ML-r2SCAN+rVV10 predicts that P63mc BeO(10-10) on Fddd SrN6(001) (remark: this method failed a lab check) has a W<sub>sep</sub> of 0.66 J/m^2.
ML-r2SCAN predicts that Sc<sub>5</sub>Sn<sub>3</sub> in contact with Si (001) has an interfacial energy γ of 0.31 J/m^2.
ML-r2SCAN+rVV10 gives SnGeSe glass (atomic ratio Sn:Ge:Se = 20:24:56) (remark: a learned potential made the glass) a material density of 4.99 g cm⁻³.
ML-r2SCAN+rVV10 predicts that bilayer Ti2SeTe (remark: this method failed a lab check) has a work of separation W<sub>sep</sub> of 0.431 J/m^2.
ML-HSE06 predicts that tetragonal Na<sub>2</sub>AlBSe<sub>4</sub> (I-4) has an optical permittivity ε<sub>opt</sub> of 4.75.
ML-r2SCAN+rVV10 with HSE06 band edges predicts that F-43m ScNiBi(110) on R-3m LaSb5O12(10-14) has a VBM of ScNiBi relative to LaSb<sub>5</sub>O<sub>12</sub> of 3.77 eV.
ML-r2SCAN predicts that the (001) surface of Hf2TiC2 (Immm) has a vacuum work function of 2.87 eV.
ML-r2SCAN+rVV10 predicts that ZrSi (210) (FeB type) covered by Mo (110) (remark: this method failed a lab check) has a W<sub>sep</sub> of 3.95 J/m^2.
ML-r2SCAN predicts that Gd5Si3 on ZnS(110) has an interfacial energy γ of -1.65 J/m^2.
ML-HSE06+SOC predicts that the In<sub>0.0625</sub>Ga<sub>0.9375</sub>Sb/ZnTe heterojunction on InAs(110) (remark: this method failed a lab check) has a CBM of ZnTe relative to In<sub>0.0625</sub>Ga<sub>0.9375</sub>Sb of 0.62 eV.
ML-r2SCAN with HSE06 band edges gives silicon at the nitrogen position in orthorhombic Ca<sub>3</sub>VN<sub>3</sub> (Cmcm) (remark: further charges may be stable) a (1+/0) CTL above the VBM of 0.33 eV.
ML-r2SCAN+rVV10 predicts that rhombohedral Pd<sub>3</sub>AuBi<sub>8</sub> (R-3) has a ΔH<sub>f</sub> of -0.15 eV per atom.
ML-r2SCAN predicts that orthorhombic Ta<sub>12</sub>V<sub>10</sub>Fe<sub>9</sub>Ni (Pmmm) has a plasma frequency ω<sub>p</sub> of 2.98 eV.
ML-r2SCAN+rVV10 with HSE06 band edges predicts that the SrTiO<sub>3</sub> (100)/tetragonal GeO<sub>2</sub> (100) heterojunction, lattice match 2 has a VBM of SrTiO<sub>3</sub> relative to GeO<sub>2</sub> of 1.11 eV.
ML-HSE06 predicts that orthorhombic BaHfN<sub>2</sub> (Pna2<sub>1</sub>) (remark: without LO-TO splitting) has a highest phonon wavenumber at q = 0 (without LO–TO splitting) of 801 cm-1.
ML-HSE06+SOC predicts that the InAs/Hg<sub>0.1875</sub>Cd<sub>0.8125</sub>Se heterojunction on GaP(001) (remark: this method failed a lab check) has a CBM of Hg<sub>0.1875</sub>Cd<sub>0.8125</sub>Se relative to InAs of -0.17 eV.
ML-r2SCAN+rVV10 and HSE06 predicts that triclinic Ac<sub>6</sub>PtI<sub>10</sub> (P-1) has a static dielectric constant ε<sub>0</sub> of 10.2.
ML-PBEsol predicts that cubic Zr<sub>2</sub>PZn (Fm-3m) has a predicted band gap of 0.00 eV.
ML-r2SCAN+rVV10 predicts that one antimony and one selenium atom with their lattice sites swapped in monoclinic Sb<sub>2</sub>Se<sub>3</sub> (C2/m) (charge: 0) has a defect formation energy E<sub>form</sub> of a closely spaced antisite pair of 1.75 eV.
an ML model of a learned potential predicts that amorphous Ga37Si23Se31Te9 has a mass density ρ<sub>m</sub> of 4.40 g cm⁻³.
ML-r2SCAN+U gives trigonal MgCo<sub>3</sub>P<sub>8</sub>O<sub>24</sub> (P3m1) (remark: without LO-TO splitting) a highest phonon wavenumber at q = 0 (without LO–TO splitting) of 1345 cm-1.
ML-r2SCAN gives a (0001)-oriented trigonal Y<sub>4</sub>Bi<sub>2</sub>O<sub>9</sub> surface (P-3c1) a γ<sub>surf</sub> of 0.71 J/m^2.
ML-r2SCAN predicts that La2GaZn7 (P-4m2) has a plasma frequency ω<sub>p</sub> of 4.83 eV.
ML-r2SCAN predicts that a (10-11)-oriented trigonal Ag<sub>6</sub>Pd<sub>2</sub>Au surface (P-31m) has a vacuum work function of 4.47 eV.
ML-r2SCAN+U gives monoclinic Ag<sub>2</sub>NiHfO<sub>4</sub> (P2/m) (T = 300 K) a phonon thermal conductivity of the isotopically pure crystal of 10.7 W/mK.
ML-r2SCAN predicts that amorphous S69Al31 oxynitride with 32% N (remark: a learned potential made the glass) has a formation energy of -1.86 eV per atom.
ML-HSE06 predicts that Ba2Ge3O8 (P21/c) has a predicted band gap of 5.12 eV.
ML-r2SCAN+rVV10 gives Ta<sub>24.7</sub>Y<sub>5.4</sub>O<sub>69.9</sub> glass (remark: a learned potential made the glass) a formation energy of -3.17 eV per atom.
ML-r2SCAN+rVV10 with HSE06 band edges gives MgSc<sub>2</sub>S<sub>4</sub> (100) with a NiAl (110) overlayer (remark: this method failed a lab check) an n-type SBH of 0.33 eV.
ML-HSE06 predicts that monoclinic Rb<sub>2</sub>Cu<sub>2</sub>PuP<sub>4</sub> (C2/m) has a predicted band gap of 0.00 eV.
ML-r2SCAN predicts that triclinic Ni<sub>4</sub>MgP<sub>14</sub> (P1) has a ΔH<sub>f</sub> of -0.32 eV per atom.
ML-DD-RSH-CAM gives Ni on N's site in Ni(SCN)2 (C2/m) (remark: further charges may be stable) an acceptor ionization energy (0/1-) of 2.64 eV.